# Approximate values from a learned model for known or invented materials (not first-principles results)

Compound	Case	Method	Remark	Transition level above valence band (0/-1) [eV]
scheelite CaWO4	point defect Tb_W	ML-r2SCAN with HSE06 band edges	further charges may be stable; 4f levels left out	1.95